According to an ML model of a dielectric-dependent hybrid with spin–orbit coupling, β-Al0.25Ga1.75O3/β-Al1.25In0.25Ga0.5O3 on β-Al0.25Ga1.75O3(001) (remark: this method failed a lab check) has an E_c(β-Al1.25In0.25Ga0.5O3) - E_c(β-Al0.25Ga1.75O3) of 0.5 eV.
At the ML-r2SCAN+rVV10 level, the (111) surface of BaV2O6 (space group Pbam) shows an ionization energy of 6.9 eV.
According to an ML model of a dielectric-dependent hybrid with spin–orbit coupling, La0.5Bi0.5Ga0.5Y0.5O3/SrHfO3 on SrHfO3(001) (remark: this method failed a lab check) has an E_c(SrHfO3) - E_c(La0.5Bi0.5Ga0.5Y0.5O3) of 1.5 eV.
According to ML-r²SCAN, tetragonal Be4TbSbSe4 (space group #82) has a r2SCAN-calculated ε_inf of 7.7.
According to ML-r2SCAN with hybrid band edges, a-MgO0.73P0.18/4H-SiC (remark: a learned potential made the glass; this method failed a lab check) has a conduction band offset (barrier for electrons) of -0.6 eV.
At the ML-r²SCAN level, Nb6MoIn (space group Pm-3) shows a bulk modulus of 181 GPa.
According to ML-HSE06 with spin–orbit coupling, the junction between In0.8125Ga0.1875As0.6875P0.3125 and AlSb grown on InP(001) (remark: this method failed a lab check) has an E_c(AlSb) - E_c(In0.8125Ga0.1875As0.6875P0.3125) of 0.9 eV.
According to ML-HSE06, monoclinic PbGeI4 (space group #12) has an estimated E_gap of 2.6 eV.
According to ML-r2SCAN+rVV10 with HSE06 band edges, Pm-3m VIr3(110) on F-43m AlAs(100) (remark: this method failed a lab check) has an n-type Schottky barrier of 1.2 eV.
According to ML-r²SCAN, a neutral Te vacancy defect in tetragonal Ba2TeZn4Ga3 (space group #115) (at the Te-rich extreme) has a defect formation enthalpy ΔH_f of 2.5 eV.
According to ML-r2SCAN+D3, amorphous Ba21As79 (remark: a learned potential made the glass) has an estimated E_g excluding tail states of 1.7 eV.
According to ML-r²SCAN, orthorhombic Al8P21N43 (space group #19) (temp. 300 K) has a phonon thermal conductivity of the isotopically pure crystal of 27 W m-1 K-1.